At the ML-HSE06 level, the CrAlSe<sub>3</sub> (010) surface (space group Cmc2<sub>1</sub>, #36) (from the bulk band edges) shows a valence band maximum below the vacuum level of 6.3 eV.
According to ML-HSE06, the (100) surface of SrSnSiO5 (space group C2/c) (from the bulk band edges) has a valence band maximum below the vacuum level of 7.6 eV.
According to ML-r2SCAN, the AuCuB<sub>2</sub>Se<sub>4</sub> (100) surface (space group P2<sub>1</sub>, #4) (from the bulk band edges) has a valence band maximum below the vacuum level of 5.2 eV.
According to ML-HSE06, the (31-2) surface of InNb3O9 (space group C2/c) (from the bulk band edges) has a valence band maximum below the vacuum level of 9.1 eV.